Estimated by a model fitted to DFT

We ran surrogate HSE on Nb on Hf's site next to Nb on Hf's site in monoclinic HfO2 [P21/c] (remark: shallow levels aren't counted) and found that its trap level E_t − E_v (-2/-1) is 4.8 eV. When a defect pair of As substituting for Y and Mo substituting for Y in bixbyite O₃Y₂ is calculated with surrogate HSE (remark: shallow levels aren't counted), the trap level E_t − E_v (+2/+3) is 2.25 eV. We ran surrogate HSE on a defect pair of S substituting for O and Sc substituting for Ge in α-quartz GeO₂ (remark: shallow levels aren't counted) and found that its trap level E_t − E_v (0/+1) is 2.31 eV. When interstitial Ga next to interstitial Ga in beta-Ga2O3 [C2/m] is calculated with ML-HSE (remark: shallow levels aren't counted), the trap level E_t − E_v (+2/+4) is 3.08 eV. When a defect pair of a substitutional Si atom and an interstitial Cu atom in cubic diamond (C) is calculated with ML-HSE (remark: shallow levels aren't counted), the trap level E_t − E_v (0/+1) is 3.35 eV. We ran estimated HSE on a defect pair of Ba substituting for La and C substituting for La in hexagonal La₂O₃ (remark: shallow levels aren't counted) and found that its trap level E_t − E_v (+2/+3) is 0.45 eV. When a defect pair of Lu substituting for Sn and Se substituting for O in rutile O₂Sn is calculated with estimated HSE (remark: shallow levels aren't counted), the trap level E_t − E_v (+1/+3) is 1.07 eV. When a defect pair of Na substituting for Al and Ta substituting for Al in sapphire (Al₂O₃) is calculated with estimated HSE (remark: shallow levels aren't counted), the trap level E_t − E_v (-1/0) is 5.61 eV. When a defect pair of a Ga vacancy and an interstitial C atom in GaN is calculated with ML-estimated HSE (remark: shallow levels aren't counted), the trap level E_t − E_v (-1/0) is 1.81 eV. We ran ML-predicted HSE on a defect pair of Ca substituting for Hf and the Hf self-interstitial in HfO₄Zr [Pc] (atomically ordered alloy) (remark: shallow levels aren't counted) and found that its trap level E_t − E_v (-2/-1) is 4.89 eV. When interstitial Cu next to interstitial Li in α-quartz SiO2 [P3221] is calculated with ML-HSE (remark: shallow levels aren't counted), the trap level E_t − E_v (+2/+3) is 0.89 eV. We ran ML-HSE on a defect pair of Hf substituting for Mg and S substituting for O in MgO (remark: shallow levels aren't counted) and found that its trap level E_t − E_v (0/+1) is 5.56 eV. When a defect pair of a substitutional Be atom and a substitutional Ti atom in Si is calculated with ML-estimated HSE (remark: shallow levels aren't counted), the trap level E_t − E_v (-1/0) is 0.09 eV.